Estimated by a model fitted to DFT

Sr(001)–CoSi₂(111) (fluorite type) interface by surrogate r2SCAN+rVV10 (remark: this method has passed no lab check, and failed one on pairs that react) -> interface separation energy 2 J/m2
Nd₂O₂S(0001)/Tb₂O₂Te(101) interface by surrogate r2SCAN+rVV10 -> work of separation per unit area 1 J/m2
P63/mmc TiSe(10-10) on Pnnm PtO2(010) by surrogate r2SCAN+rVV10 (remark: this method failed a lab check: work of separation) -> work of separation per unit area 3.3 J/m2
InS(010)/InGaZnO₄(112̄0) interface by surrogate r2SCAN+rVV10 -> work of separation per unit area 1.6 J/m2